orthorhombic Y2OB6 (Pbam) was studied in ML-DFT-r2SCAN, where its real part of the relative permittivity at 633 nm equals 3.8.
tetragonal MgCo3La (P4/nmm) was studied in ML-DFT-r2SCAN, where its real part of the relative permittivity at 633 nm equals -3.1.
Within ML-DFT-r2SCAN, tetragonal Ni4Cu2InSc (P4/mmm) is found to have a real part of the relative permittivity at 633 nm of -6.9.
Within ML-DFT-r2SCAN, orthorhombic NiSrGe2 (Cmcm) is found to have a real part of the relative permittivity at 633 nm of -1.1.
NbCrBi4 (Cmmm) was studied in ML-DFT-r2SCAN, where its real part of the relative permittivity at 633 nm equals 5.3.
Within ML-DFT-r2SCAN, Ti2In2MoF4 (P2/m) is found to have a real part of the relative permittivity at 633 nm of 2.5.
tetragonal Ga4Ti2Hf (I4/mmm) was studied in ML-DFT-r2SCAN, where its real part of the relative permittivity at 633 nm equals 5.8.
orthorhombic Pd26Mo3In6ScHf2 (Cmmm) was studied in ML-DFT-r2SCAN, where its real part of the relative permittivity at 633 nm equals -0.4.
LaNi2GaSi (P4/nmm) was studied in ML-DFT-r2SCAN, where its real part of the relative permittivity at 633 nm equals -2.5.
Within ML-DFT-r2SCAN, Hf3TiPd2 (P4mm) is found to have a real part of the relative permittivity at 633 nm of -2.4.
Within ML-DFT-r2SCAN, hexagonal AlNbB4 (P6/mmm) is found to have a real part of the relative permittivity at 633 nm of 4.5.
orthorhombic CuNp6Ag5 (Immm) was studied in ML-DFT-r2SCAN, where its real part of the relative permittivity at 633 nm equals -3.1.
Within ML-DFT-r2SCAN, rhombohedral Ni2Fe9YB12 (R3) is found to have a real part of the relative permittivity at 633 nm of 3.1.
PMnFe2N (P1) was studied in ML-DFT-r2SCAN, where its real part of the relative permittivity at 633 nm equals 3.0.
tetragonal AlRuBaP (P4/nmm) was studied in ML-r2SCAN+rVV10, where its real part of the relative permittivity at 633 nm equals -1.8.
trigonal Mn6RhLa2 (P-3m1) was studied in ML-DFT-r2SCAN, where its real part of the relative permittivity at 633 nm equals -1.6.